C3HF6KO4S2 (C2/c)
functional: ML-r²SCAN+rVV10
hole mass: 14.4 m_e